Estimates, from a fitted model

# ML-estimated energy gap [eV]; ML-estimated thermal conductivity [W/(cm K)]; ML-estimated volume per atom [Å³ per atom]; ML-estimated energy of formation [eV/atom]
SiAs2O7, 5.36 0.09 11.67 -1.87
Ti$_{2}$Ga$_{2}$S$_{2}$O$_{5}$, 1.99 0.033 13.88 -2.36
Eu$_{0.75}$Ba$_{0.25}$O, 1.27 0.019 17.91 -3.11
RbSm$_{2}$MgB$_{3}$O$_{9}$, 5.60 0.020 12.26 -3.13
Rb1.94K0.06PdC2, 2.77 0.023 26.4 -0.03
Rb0.1Cs3.9BiSbCl12, 3.03 0.0035 32.1 -1.62
GaBi$_{2}$I$_{6}$Br$_{3}$, 1.94 0.0035 39.8 -0.58
RbCu$_{0.97}$Ag$_{0.03}$ZrS$_{3}$, 1.43 0.010 22.4 -1.45